ML estimates for real and hypothetical materials (not first-principles results):

Crystal  Space group  Method  Remark  Result
LaY$_{2}$MgCo (110)  P4/mmm  ML-r²SCAN  -  work function 3.03 eV
amorphous Ge24Sb12Se49Te15  -  ML-r2SCAN+D3  a learned potential made the glass  E$_{form}$ -0.13 eV per atom